ML estimates for possibly hypothetical materials (not first-principles results)

[ML-HSE06 + SOC] Al0.875Ga0.125As0.5625P0.4375/Si on GaAs(110) (remark: this method failed a lab check): electron barrier from the first layer into the second = -0.38 eV
[ML-r2SCAN+rVV10] bilayer Nb2SnSe6 (remark: this method failed a lab check): work of separation = 0.329 J/m²
[ML-r²SCAN] Mg17Ti23Zr60 glass (remark: a learned potential made the glass): density = 5.37 g/cm³
[ML-r2SCAN+rVV10 with HSE06 band edges] P2_1/m NbSe3(001) contact to R-3c AlF3(0001) (remark: this method failed a lab check): electron barrier = 2.80 eV